At the ML-r2SCAN meta-GGA level, Sr8Ca2NpCo2Si6 (space group P3m1) shows a shear modulus G of 14.9 GPa. According to ML-r2SCAN+rVV10, CrGa$_2$AgBiTe$_7$ (space group #51) has a shear modulus G of 14.0 GPa.